Values estimated by a neural network for materials that may not exist (not simulated directly)

Within ML-r²SCAN+rVV10 with HSE06 band edges, P213 RhSi(100) on I41/a SrWO4(101), fit 3 (remark: this method failed a lab check) is found to have a Schottky barrier Φn of 1.94 eV.
tetragonal niobium arsenide (001)/orthorhombic indium oxyfluoride (100) was studied in ML-r²SCAN+rVV10 with HSE06 band edges (remark: this method failed a lab check), where its Schottky barrier Φn equals -0.41 eV.
Within ML-r²SCAN+rVV10 with HSE06 band edges, orthorhombic zirconium monosilicide (010)/tetragonal copper zinc germanium selenide (001) (remark: this method failed a lab check) is found to have a Schottky barrier Φn of 0.27 eV.
P6/mmm NbAu2(11-20) on Fm-3m SrS(100) was studied in ML-r²SCAN+rVV10 with HSE06 band edges (remark: this method failed a lab check), where its Schottky barrier Φn equals 0.83 eV.
tetragonal yttrium disilicide (001)/orthorhombic lead chloride (001), lattice match 2 was studied in ML-r²SCAN+rVV10 with HSE06 band edges (remark: this method failed a lab check), where its Schottky barrier Φn equals 1.24 eV.
hexagonal neodymium(0001)/cubic indium arsenide (110) was studied in ML-r²SCAN+rVV10 with HSE06 band edges (remark: this method failed a lab check; 4f levels left out), where its Schottky barrier Φn equals -0.40 eV.
Within ML-r²SCAN+rVV10 with HSE06 band edges, rhombohedral bismuth(011̄2)/β-TeO₃(0001) (remark: this method failed a lab check) is found to have a Schottky barrier Φn of -0.10 eV.
Within ML-r²SCAN+rVV10 with HSE06 band edges, Fm-3m TaC(100) on C2/m HgCdO2(100) (remark: this method failed a lab check) is found to have a Schottky barrier Φn of 0.03 eV.
Within ML-r²SCAN+rVV10 with HSE06 band edges, cubic CoGa(110)/gallium selenide (0001) [P6₃/mmc], lattice match 2 (remark: this method failed a lab check) is found to have a Schottky barrier Φn of 0.61 eV.
Within ML-r²SCAN+rVV10 with HSE06 band edges, Pm-3m LuMg(100) on P-1 In4Sn3O12(01-1) (remark: this method failed a lab check) is found to have a Schottky barrier Φn of -0.81 eV.
Within ML-r²SCAN+rVV10 with HSE06 band edges, Im-3m K(110) on I-42d SiO2(101) (remark: this method failed a lab check) is found to have a Schottky barrier Φn of 1.76 eV.
Within ML-r²SCAN+rVV10 with HSE06 band edges, orthorhombic dimolybdenum carbide (010)/tetragonal copper indium diselenide (110) (remark: this method failed a lab check) is found to have a Schottky barrier Φn of -0.09 eV.
Within ML-r²SCAN+rVV10 with HSE06 band edges, delafossite PtCoO₂(0001)/tetragonal zinc gallium selenide (001) (remark: this method failed a lab check) is found to have a Schottky barrier Φn of 1.01 eV.
Im-3m Cs(110) on P4/nmm WO3(001) was studied in ML-r²SCAN+rVV10 with HSE06 band edges (remark: this method failed a lab check), where its Schottky barrier Φn equals -0.72 eV.
Within ML-r²SCAN+rVV10 with HSE06 band edges, hexagonal niobium diselenide (0001)/hexagonal boron nitride (0001) (remark: this method failed a lab check) is found to have a Schottky barrier Φn of 4.31 eV.
Within ML-r²SCAN+rVV10 with HSE06 band edges, L10 platinum manganese (110)/cubic copper tantalum sulfide (110) (remark: this method failed a lab check) is found to have a Schottky barrier Φn of 1.34 eV.